## K₁₄Ba₇Th₇SiTe₂₈Se₂ (space group P2/m)
ML-r2SCAN+rVV10 results
predicted least direct gap with spin-orbit coupling: 1.03 eV

## ordered GaSb₀.₁₂₅As₀.₈₇₅ (space group F4̄3m)
ML-r2SCAN meta-GGA results
electron polaron mass: 0.043 m_e

## AgUI4 (space group C2/m)
ML-r2SCAN+rVV10 results
predicted band gap with spin-orbit coupling: 0.48 eV

## CuTlGeTe₄ (space group I4̄)
ML-r2SCAN+rVV10 and r2SCAN results
largest longitudinal e: 0.24 C/m²